Estimates, from a fitted model

# ML-estimated formation enthalpy [eV per atom]; ML-estimated mean atomic volume [Å³]
CaPo (calcium polonide), -1.58, 34.6
PuCu5, -0.10, 14.87